Task: estimate the ML-r2SCAN+rVV10 result for a-Ge$_{0.61}$Al$_{0.33}$W$_{0.06}$O$_{1.895}$ (remark: a learned potential made the glass).
Answer: density 3.83 g/cm³

Q: What does ML-r2SCAN+rVV10 give for amorphous Ni64Hf36 oxide (remark: a learned potential made the glass)?
A: The density is 7.76 g/cm³.

Q: What does ML-r2SCAN+rVV10 give for a-BSiAlLaO$_{x}$N$_{y}$ (B:Si:Al:La = 56:22:19:3, O:N = 63:37) (remark: a learned potential made the glass)?
A: The density is 2.49 g/cm³.

Q: What does ML-r2SCAN+rVV10 give for amorphous P48Hf22Ta17Ca13 oxide (remark: a learned potential made the glass)?
A: The density is 4.77 g/cm³.

Task: estimate the ML-r2SCAN+rVV10 result for a-Ti$_{0.44}$Ag$_{0.07}$Te$_{0.49}$ (remark: a learned potential made the glass).
Answer: density 5.62 g/cm³

Task: estimate the ML-r2SCAN+rVV10 result for a-Sr$_{0.49}$Si$_{0.26}$Ca$_{0.25}$O$_{1.26}$ (remark: a learned potential made the glass).
Answer: density 3.76 g/cm³

Task: estimate the ML-r2SCAN+rVV10 result for a-Mg$_{0.2}$Te$_{0.32}$S$_{0.48}$ (remark: a learned potential made the glass).
Answer: density 3.92 g/cm³

Q: What does ML-r2SCAN+rVV10 give for a-Ta$_{0.74}$Ti$_{0.18}$Nb$_{0.08}$O$_{2.41}$ (remark: a learned potential made the glass)?
A: The density is 6.75 g/cm³.

Q: What does ML-r2SCAN+rVV10 give for a-Si$_{0.61}$B$_{0.24}$Ti$_{0.09}$P$_{0.06}$O$_{1.91}$ (remark: a learned potential made the glass)?
A: The density is 2.23 g/cm³.

Task: estimate the ML-r2SCAN+rVV10 result for amorphous S47Zn35In18 oxide (remark: a learned potential made the glass).
Answer: density 4.15 g/cm³

Task: estimate the ML-r2SCAN+rVV10 result for amorphous Co18Ge9Si66Te7 (remark: a learned potential made the glass).
Answer: density 4.44 g/cm³

Task: estimate the ML-r2SCAN+rVV10 result for a-Sn$_{0.55}$Ba$_{0.34}$In$_{0.11}$O$_{1.605}$ (remark: a learned potential made the glass).
Answer: density 6.01 g/cm³